These calculated values have been blurred a little, so none is exact.

According to approximate HSE06 hybrid DFT, the transition level above valence band (+2/0) for the Hᵢ-Te_P associate in gallium(III) phosphide (remark: Te_P–H_i(+2) is lower with its parts further apart) equals about 0.93 eV.
Within approximate PBE0, the transition level above valence band (+2/0) for N on O's site next to Si on In's site in bixbyite In2O3 (Ia-3) (remark: the host may rearrange around N_O–Si_In(+2)) comes to about 2.17 eV.
In the case of the La_Zr-C_O associate in monoclinic zirconium dioxide (P2₁/c) (remark: the host may rearrange around C_O–La_Zr(+5); C_O–La_Zr(+5) may not be converged), the transition level above valence band (+5/+3) from approximate PBE0 is about 2.87 eV.
This section concerns Au on Si's site next to interstitial Li in diamond cubic Si (Fd-3m), whose transition level above valence band (-1/-2) in approximate r2SCAN meta-GGA is about 1.2 eV.
For the P_Si-P_Si associate in silicon, the transition level above valence band (+1/0) at the approximate HSE06 hybrid DFT level of theory is about 1.41 eV.
Property: transition level above valence band (0/-1); system: the Sr_Hf-La_Hf associate in monoclinic hafnia (P2₁/c) (remark: the host may rearrange around La_Hf–Sr_Hf(0); the host may rearrange around La_Hf–Sr_Hf(-1)); approximate HSE06 hybrid DFT value: about 1.32 eV.
According to approximate PBE0, the transition level above valence band (+4/+2) for Fe on Ga's site next to N on O's site in beta-Ga2O3 (C2/m) (remark: the host may rearrange around Fe_Ga–N_O(+4); Fe_Ga–N_O(+4) may not be converged; Fe_Ga–N_O(+2) has rearranged away from the named sites; the host may rearrange around Fe_Ga–N_O(+2)) equals 1.3 eV.
For a B_Si center in hafnon (hafnium orthosilicate), the transition level above valence band (0/-1) at the approximate PBE0 level of theory is 1.6 eV.
Applied to the Ti_Al-F_O associate in alpha-aluminum oxide (R-3c), approximate r2SCAN meta-GGA gives the transition level above valence band (0/-2) as about 6.84 eV.
The entry for the Hᵢ-Cd_Ga associate in gallium(III) phosphide records the approximate HSE06 hybrid DFT transition level above valence band (0/-2) as about 2.1 eV.
If you need the transition level above valence band (0/-1) for the Zn_Al-Ti_Al associate in aluminum nitride, approximate PBE0 gives 4.8 eV.
Note that the approximate PBE0 transition level above valence band (0/-1) for the Fᵢ-Ga_In associate in bixbyite indium(III) oxide (remark: Ga_In–F_i can rearrange into a lower defect) is about 1.95 eV.
